Lu–As–Te–Se glass (17 at.% Lu, 26 at.% As, 47 at.% Te and 10 at.% Se)
functional: ML-r²SCAN
remark: a learned potential made the glass
zero-frequency dielectric constant: 21.4

TiHfLaSiOx glass (Ti:Hf:La:Si = 35:31:27:7)
functional: ML-r²SCAN
remark: a learned potential made the glass
zero-frequency dielectric constant: 21.5

tantalum scandium hafnium oxide glass (Sc/(Ta+Sc+Hf) = 0.11, Hf/(Ta+Sc+Hf) = 0.06)
functional: ML-r²SCAN
remark: a learned potential made the glass
zero-frequency dielectric constant: 18.7

Al-Zr-O-N glass (cation ratio Al:Zr = 67:33, N/(N+O) = 0.17)
functional: ML-r²SCAN
remark: a learned potential made the glass
zero-frequency dielectric constant: 14.2

amorphous Ta81Al12Nb7 oxide
functional: ML-r²SCAN
remark: a learned potential made the glass
zero-frequency dielectric constant: 17.0

Ca-Si-O-N glass (cation ratio Ca:Si = 62:38, N/(N+O) = 0.5)
functional: ML-r²SCAN
remark: a learned potential made the glass
zero-frequency dielectric constant: 12.9

GaSiSnOx glass (Ga:Si:Sn = 45:29:26)
functional: ML-r²SCAN
remark: a learned potential made the glass
zero-frequency dielectric constant: 9.5

HfZrNbOx glass (Hf:Zr:Nb = 53:29:18)
functional: ML-r²SCAN
remark: a learned potential made the glass
zero-frequency dielectric constant: 21.4

Hf-Al-Si-O-N glass (cation ratio Hf:Al:Si = 62:29:9, N/(N+O) = 0.13)
functional: ML-r²SCAN
remark: a learned potential made the glass
zero-frequency dielectric constant: 15.7

Si-Hf-O-N glass (cation ratio Si:Hf = 68:32, N/(N+O) = 0.41)
functional: ML-r²SCAN
remark: a learned potential made the glass
zero-frequency dielectric constant: 10.0

amorphous Si82W18 oxide
functional: ML-r²SCAN
remark: a learned potential made the glass
zero-frequency dielectric constant: 4.64

Si-B-Ca-O-N glass (cation ratio Si:B:Ca = 56:27:17, N/(N+O) = 0.19)
functional: ML-r²SCAN
remark: a learned potential made the glass
zero-frequency dielectric constant: 6.13

silicon tantalum titanium oxide glass (Ta/(Si+Ta+Ti) = 0.09, Ti/(Si+Ta+Ti) = 0.04)
functional: ML-r²SCAN
remark: a learned potential made the glass
zero-frequency dielectric constant: 4.60

PMgOx glass (P:Mg = 58:42)
functional: ML-r²SCAN
remark: a learned potential made the glass
zero-frequency dielectric constant: 5.87

Se–S glass (69 at.% Se and 31 at.% S)
functional: ML-r²SCAN
remark: a learned potential made the glass
zero-frequency dielectric constant: 6.65

amorphous In65Sn29Zn6 oxide
functional: ML-r²SCAN
remark: a learned potential made the glass
zero-frequency dielectric constant: 15.8

amorphous As42Ge28Se21Te9
functional: ML-r²SCAN
remark: a learned potential made the glass
zero-frequency dielectric constant: 17.0

Al–Ga–Se glass (46 at.% Al, 11 at.% Ga and 43 at.% Se)
functional: ML-r²SCAN
remark: a learned potential made the glass
zero-frequency dielectric constant: 11.2

Hf-Zr-La-O-N glass (cation ratio Hf:Zr:La = 64:20:16, N/(N+O) = 0.41)
functional: ML-r²SCAN
remark: a learned potential made the glass
zero-frequency dielectric constant: 25.2

amorphous Sn43Ga43Zr14 oxide
functional: ML-r²SCAN
remark: a learned potential made the glass
zero-frequency dielectric constant: 14.4

TaSiAlOx glass (Ta:Si:Al = 50:25:25)
functional: ML-r²SCAN
remark: a learned potential made the glass
zero-frequency dielectric constant: 9.9

amorphous Ga57La43 oxide
functional: ML-r²SCAN
remark: a learned potential made the glass
zero-frequency dielectric constant: 17.4

TaHfZrOx glass (Ta:Hf:Zr = 59:36:5)
functional: ML-r²SCAN
remark: a learned potential made the glass
zero-frequency dielectric constant: 18.6

TiLaTaOx glass (Ti:La:Ta = 66:23:11)
functional: ML-r²SCAN
remark: a learned potential made the glass
zero-frequency dielectric constant: 27.8